Properties predicted by machine learning for real and hypothetical materials (not calculations):

Within ML-r²SCAN+rVV10, glassy B-Al-O (cation ratio B:Al = 83:17) (remark: a learned potential made the glass) is found to have an E-modulus of 39.2 GPa.

amorphous Si58C19H16O7 at 2.165 g/cm³ was studied in ML-r²SCAN+rVV10 (remark: a learned potential made the glass), where its E-modulus equals 100 GPa.

Within ML-DFT (r2SCAN), melt-quenched amorphous Ni–Ti–Nb–Zr (56 at.% Ni, 35 at.% Ti, 6 at.% Nb and 3 at.% Zr) (remark: a learned potential made the glass; the modulus is about 15% above a fully relaxed glass's) is found to have an E-modulus of 115 GPa.

Within ML-r²SCAN+rVV10, glassy Ge–As–Te–Se (33 at.% Ge, 26 at.% As, 31 at.% Te and 10 at.% Se) (remark: a learned potential made the glass) is found to have an E-modulus of 27.0 GPa.

glassy PbGeOx (Pb:Ge = 63:37) was studied in ML-r²SCAN+rVV10 (remark: a learned potential made the glass), where its E-modulus equals 35.5 GPa.

Within ML-r²SCAN+rVV10, glassy LaHfOx (La:Hf = 67:33) (remark: a learned potential made the glass) is found to have an E-modulus of 93 GPa.

Within ML-r²SCAN+rVV10, glassy Mo–Ge–Si–Se (7 at.% Mo, 32 at.% Ge, 7 at.% Si and 54 at.% Se) (remark: a learned potential made the glass) is found to have an E-modulus of 25.5 GPa.

glassy TeBiAlGaOx (Te:Bi:Al:Ga = 53:22:15:10) was studied in ML-r²SCAN+rVV10 (remark: a learned potential made the glass), where its E-modulus equals 49.3 GPa.

Within ML-r²SCAN+rVV10, amorphous In24Ge10Se31Te35 (remark: a learned potential made the glass) is found to have an E-modulus of 25.4 GPa.

amorphous Ta90Pb6Nb4 oxide was studied in ML-r²SCAN+rVV10 (remark: a learned potential made the glass), where its E-modulus equals 85 GPa.

amorphous Zr37P63 was studied in ML-DFT (r2SCAN) (remark: a learned potential made the glass; the modulus is about 15% above a fully relaxed glass's), where its E-modulus equals 112 GPa.

Within ML-r²SCAN+rVV10, glassy TaSiAlOx (Ta:Si:Al = 59:32:9) (remark: a learned potential made the glass) is found to have an E-modulus of 78 GPa.

Within ML-r²SCAN+rVV10, glassy As–Se (16 at.% As and 84 at.% Se) (remark: a learned potential made the glass) is found to have an E-modulus of 12.4 GPa.

Within ML-r²SCAN+rVV10, glassy Si-Sr-Ti-O-N (cation ratio Si:Sr:Ti = 62:21:17, N/(N+O) = 0.55) (remark: a learned potential made the glass) is found to have an E-modulus of 119 GPa.

Within ML-DFT (r2SCAN), melt-quenched amorphous Ti–Ni–B (60 at.% Ti, 24 at.% Ni and 16 at.% B) (remark: a learned potential made the glass; the modulus is about 15% above a fully relaxed glass's) is found to have an E-modulus of 125 GPa.

Within ML-r²SCAN+rVV10, glassy Hf-Al-Si-O-N (cation ratio Hf:Al:Si = 58:30:12, N/(N+O) = 0.21) (remark: a learned potential made the glass) is found to have an E-modulus of 154 GPa.

glassy TaBiHfOx (Ta:Bi:Hf = 49:30:21) was studied in ML-r²SCAN+rVV10 (remark: a learned potential made the glass), where its E-modulus equals 85 GPa.

Within ML-r²SCAN+rVV10, glassy Ge–P–Se (59 at.% Ge, 14 at.% P and 27 at.% Se) (remark: a learned potential made the glass) is found to have an E-modulus of 51.0 GPa.

Within ML-r²SCAN+rVV10, glassy niobium germanium oxide (Ge/(Nb+Ge) = 0.03) (remark: a learned potential made the glass) is found to have an E-modulus of 63 GPa.

amorphous Si36P34B30 oxide was studied in ML-r²SCAN+rVV10 (remark: a learned potential made the glass), where its E-modulus equals 50.3 GPa.

glassy Co–B–P (54 at.% Co, 29 at.% B and 17 at.% P) was studied in ML-DFT (r2SCAN) (remark: a learned potential made the glass; the modulus is about 15% above a fully relaxed glass's), where its E-modulus equals 196 GPa.

Within ML-r²SCAN+rVV10, glassy In–As–Te–Se (25 at.% In, 12 at.% As, 11 at.% Te and 52 at.% Se) (remark: a learned potential made the glass) is found to have an E-modulus of 25.9 GPa.

glassy In–Ge–Te (4 at.% In, 18 at.% Ge and 78 at.% Te) was studied in ML-r²SCAN+rVV10 (remark: a learned potential made the glass), where its E-modulus equals 20.1 GPa.

Within ML-r²SCAN+rVV10, glassy SiPbOx (Si:Pb = 59:41) (remark: a learned potential made the glass) is found to have an E-modulus of 43.6 GPa.